Machine-learning estimates, not calculations

According to estimated HSE06, the complex formed by an interstitial C atom and an interstitial O atom in wurtzite GaN has an E_bind (energy released on pairing) for C_i^{••} + O_i^{×} ⇌ (C_i-O_i)^{••} of 1.84 eV. At the ML-predicted HSE06 level, the complex formed by a Mn substitutional and a Si substitutional in diamond-cubic Ge (remark: shallow levels aren't counted) shows a (-1/0) thermodynamic transition level above the valence band edge of 0.57 eV. At the ML-predicted HSE06 level, the complex formed by Ba substituting for Hf and an interstitial N atom in monoclinic HfO2 (remark: shallow levels aren't counted) shows a (0/+1) thermodynamic transition level above the valence band edge of 1.65 eV. According to estimated HSE06, the complex formed by S substituting for C and an interstitial Na atom in 4H-SiC has an E_bind (energy released on pairing) for p-type limit, EF = Ev of -0.91 eV. At the surrogate HSE06 level, the complex formed by Br substituting for O and an interstitial F atom in InGaZnO4 (P2/m, #10) (alloy in an ordered configuration) shows an E_bind (energy released on pairing) for Br_O^{•} + F_i^{×} ⇌ (Br_O-F_i)^{•} of 0.77 eV. At the estimated HSE06 level, Cd on Ga's site next to F on As's site in zinc-blende GaAs (F-43m) shows an E_bind (energy released on pairing) for neutral pair from neutral constituents of 1.79 eV. According to ML-predicted HSE06, B on Si's site next to Sr on Si's site in α-quartz SiO2 (P3221) has an E_bind (energy released on pairing) for p-type limit, EF = Ev of 1.62 eV. According to ML-predicted HSE06, the complex formed by P substituting for N and Se substituting for N in β-Si3N4 has an E_bind (energy released on pairing) for neutral pair from neutral constituents of 0.3 eV. At the estimated HSE06 level, the complex formed by Ge substituting for La and an interstitial Li atom in hexagonal La2O3 (P-3m1, #164) shows an E_bind (energy released on pairing) for Ge_La′′′ + Li_i^{•} ⇌ (Ge_La-Li_i)′′ of 1.09 eV. At the estimated HSE06 level, the complex formed by an interstitial Fe atom and an interstitial vanadium atom in Si-I shows an E_bind (energy released on pairing) for n-type limit, EF = Ec of 0.74 eV. At the surrogate HSE06 level, C migration by the interstitial mechanism in ZnTe (F-43m) (zinc-blende, charge 0) shows a migration barrier of 0.81 eV. According to surrogate r2SCAN, Ta migration by the interstitial mechanism in Al2O3 (C2/m) (θ-phase, charge +3) has a migration barrier of 2 eV.